These calculated values have been blurred a little, so none is exact.

Approximate r2SCAN | H migration by the interstitial mechanism in YOF (R-3m, rhombohedral, charge -1) | E$_{m}$ (3D) | about 1.6 eV
For Ru$_\text{i}$ diffusion in SnO$_{2}$ (P4$_{2}$/mnm, rutile, charge state +3, unpaired electrons: 1) (remark: r2SCAN's barrier changed by -0.32 eV from the smaller supercell to the larger, so it may not be converged in the cell's size; If the spin changes on the way, to 3 unpaired electrons, the barrier in r2SCAN could be as low as 1.95 eV; If the spin changes on the way, to 3 unpaired electrons, the barrier in HSE06 could be as low as 2.03 eV), approximate HSE06 gives the migration energy (E$_{m}$) parallel to [1 $\bar{1}$ 0] as 2.0 eV.
System: O$_\text{i}$ diffusion in AlAs (F$\bar{4}$3m, zinc-blende, charge state 0) (remark: The program warned of excitonic_instability at the lowest form or on the highest hop, so an electronic state may not be the lowest); functional: approximate HSE06; E$_{m}$ (3D): 1.46 eV.
The value we adopt for the approximate r2SCAN ΔE$_{m}$ for migration in the (0 0 1) plane of Fe$_\text{i}$ diffusion in MoS$_{2}$ (P6$_{3}$/mmc, bulk 2H, charge state 0, unpaired electrons: 2) (remark: By the program's test, r2SCAN's top is a crossing of two electronic states, and not a smooth saddle; In r2SCAN, at the highest saddle, 1.0 electrons are in levels that lie above the host's conduction edge or under 0.15 eV below it, so they may be the host's, and the defect may not hold this charge there) is about 0.41 eV.
For a system consisting of W migration by the interstitial mechanism in HfSiO4 (I41/amd, zircon-type, charge +2, unpaired electrons: 2), the approximate HSE06 migration energy (E$_{m}$) parallel to [0 0 1] is about 1.1 eV.
Entry for migration of the Cl$_\text{O}$–V$_\text{O}$ pair in ZrSiO$_{4}$ (I4$_{1}$/amd, zircon-type, charge state +1) (remark: At the highest saddle the closed shell isn't the lowest electronic state): approximate r2SCAN E$_{m}$ (3D) = 3.89 eV.
The entry for S migration by the vacancy mechanism in Al2O3 (C2/m, θ-phase, on O's site, paired with a vacancy of O, charge 0) (remark: At the highest saddle the closed shell isn't the lowest electronic state) records the approximate HSE06 migration energy (E$_{m}$) parallel to [0 1 0] as 4.4 eV.
Note that the approximate r2SCAN E$_{m}$ (3D) for migration of the B$_\text{Si}$–V$_\text{Si}$ pair in Si (Fd$\bar{3}$m, diamond-cubic, charge state 0, unpaired electrons: 1) is 2.23 eV.
Our approximate HSE06 estimate of the E$_{m}$ (3D) for S$_\text{i}$ diffusion in Al$_{2}$O$_{3}$ (R$\bar{3}$c, corundum, charge state -2) is 2.3 eV.
For F$_\text{i}$ diffusion in BAs (F$\bar{4}$3m, zinc-blende, charge state -1), the E$_{m}$ (3D) at the approximate r2SCAN level of theory is 1.0 eV.
For Ti migration by the interstitial mechanism in MoS2 (P63/mmc, bulk 2H, charge +2, unpaired electrons: 2) (remark: r2SCAN's barrier changed by -0.16 eV from the smaller supercell to the larger, so it may not be converged in the cell's size), the ΔE$_{m}$ for migration in the (0 0 1) plane expected from approximate r2SCAN is about 1.48 eV.
Result for F migration by the interstitial mechanism in NiSi2 (Fm-3m, fluorite-type), approximate r2SCAN level, E$_{m}$ (3D): about 0.76 eV.
The table lists the approximate r2SCAN E$_{m}$ (3D) for K$_\text{i}$ diffusion in ZnSe (F$\bar{4}$3m, zinc-blende, charge state +1) as about 0.88 eV.
Modelling Mo$_\text{i}$ diffusion in GaN (P6$_{3}$mc, wurtzite, charge state +3, unpaired electrons: 3) (remark: If the spin changes on the way, to 1 unpaired electrons, the barrier in r2SCAN could be as low as 1.70 eV; If the spin changes on the way, to 1 unpaired electrons, the barrier in HSE06 could be as low as 1.93 eV) with approximate r2SCAN, one finds that the ΔE$_{m}$ for migration in the (0 0 1) plane is about 1.90 eV.
